Surrogate-model predictions

According to estimated r²SCAN+rVV10, Fd-3m TiW(100) [bcc (100)] on P-6m2 GaSe(0001) (remark: this method failed a lab check: work of separation) has a work of separation per unit area of 2.08 J m⁻².
According to estimated r²SCAN+rVV10, Fm-3m Li2O(111) on P63mc CdSe(0001)A has a work of separation per unit area of 0.46 J m⁻².
According to estimated r²SCAN+rVV10, ZnPdF$_6$ (01$\bar{1}$2)/disilicon dinitride oxide (110) has a work of separation per unit area of 2.04 J m⁻².
According to estimated r²SCAN+rVV10, aluminum (111)/hafnium disulfide (0001) (remark: this method failed a lab check: work of separation) has a work of separation per unit area of 0.53 J m⁻².
According to estimated r²SCAN+rVV10, PdCu$_3$ (100)/thorium mononitride (111) has a work of separation per unit area of 3.69 J m⁻².
At the estimated r²SCAN+rVV10 level, molybdenum (100)/AuZn (100) shows a work of separation per unit area of 4.54 J m⁻².
At the estimated r²SCAN+rVV10 level, tetragonal yttrium disilicide (001)/strontium pyroniobate (010) (remark: this method failed a lab check: work of separation) shows a work of separation per unit area of 0.52 J m⁻².
According to estimated r²SCAN+rVV10, Pt$_2$Ge (10$\bar{1}$0)/platinum manganese (110) has a work of separation per unit area of 3.41 J m⁻².
At the estimated r²SCAN+rVV10 level, calcium monophosphide (10$\bar{1}$0)/HfGeTe$_4$ (010) shows a work of separation per unit area of 0.83 J m⁻².
At the estimated r²SCAN+rVV10 level, Pm-3m YB6(110) on P-4m2 AlInAs2(112) [zincblende (110)] (remark: this method failed a lab check: work of separation) shows a work of separation per unit area of 1.58 J m⁻².
At the estimated r²SCAN+rVV10 level, iridium (110)/TiIr$_3$ (111) shows a work of separation per unit area of 5.27 J m⁻².
At the estimated r²SCAN+rVV10 level, PrCd (111)/TbHg (111) shows a work of separation per unit area of 2.89 J m⁻².
According to estimated r²SCAN+rVV10, zirconium monosulfide (001)/ZrIr$_3$ (100) has a work of separation per unit area of 2.56 J m⁻².
At the estimated r²SCAN+rVV10 level, molybdenum phosphide (10$\bar{1}$1)/aluminum (111) shows a work of separation per unit area of 3.07 J m⁻².
According to estimated r²SCAN+rVV10, the gold (111)/magnesium fluoride (100) (rutile type) interface (remark: this method failed a lab check: a work of adhesion's change between two substrates) has an interface separation energy of 0.36 J m⁻².
According to estimated r²SCAN+rVV10, gallium (100)/ZrNi$_3$ (10$\bar{1}$0) has a work of separation per unit area of 3.15 J m⁻².
At the estimated r²SCAN+rVV10 level, ditantalum boride (211)/VNi$_3$ (001) shows a work of separation per unit area of 5.39 J m⁻².
At the estimated r²SCAN+rVV10 level, Fm-3m PtIn2(111) on P63/mmc RhTe(10-11) shows a work of separation per unit area of 1.68 J m⁻².
At the estimated r²SCAN+rVV10 level, Cmcm ZrSi(010) on Fm-3m Co2MnSn(100) shows a work of separation per unit area of 3.99 J m⁻².
At the estimated r²SCAN+rVV10 level, VIr$_3$ (110)/V$_6$Si$_5$ (011) shows a work of separation per unit area of 4.83 J m⁻².
According to estimated r²SCAN+rVV10, neodymium (0001)/YNi$_2$ (110) has a work of separation per unit area of 2.85 J m⁻².
According to estimated r²SCAN+rVV10, lanthanum monosulfide (100)/Ti$_5$Se$_4$ (110) has a work of separation per unit area of 0.96 J m⁻².
At the estimated r²SCAN+rVV10 level, titanium digermanide (010)/bismuth tantalate (010) (remark: this method failed a lab check: work of separation) shows a work of separation per unit area of 0.55 J m⁻².
At the estimated r²SCAN+rVV10 level, P4/mmm CoPt(100) on I4/mmm TaNi2(112) shows a work of separation per unit area of 5.11 J m⁻².
According to estimated r²SCAN+rVV10, SrMg (110)/gold (110) has a work of separation per unit area of 2.79 J m⁻².
At the estimated r²SCAN+rVV10 level, Cu$_3$Al (001)/Rb$_2$PtC$_2$ (10$\bar{1}$0) (remark: this method failed a lab check: work of separation) shows a work of separation per unit area of 0.52 J m⁻².
According to estimated r²SCAN+rVV10, P63/mmc MnTe(10-12) on P-3m1 CaMg2Bi2(0001) has a work of separation per unit area of 0.66 J m⁻².
At the estimated r²SCAN+rVV10 level, CuAu (101)/copper (111) shows a work of separation per unit area of 3.1 J m⁻².
According to estimated r²SCAN+rVV10, Fm-3m Co(100) on Pm-3m LuPd(100) has a work of separation per unit area of 3.64 J m⁻².
According to estimated r²SCAN+rVV10, Ni(111) on SrMoO4(112) (scheelite structure) (remark: this method failed a lab check: a work of adhesion's change between two substrates) has an interface separation energy of 0.88 J m⁻².
At the estimated r²SCAN+rVV10 level, P63/mmc Ti2AlC(0001) on Pnma SrRuO3(010) shows a work of separation per unit area of 5.73 J m⁻².
At the estimated r²SCAN+rVV10 level, NbPd$_3$ (101)/indium (110) shows a work of separation per unit area of 3.1 J m⁻².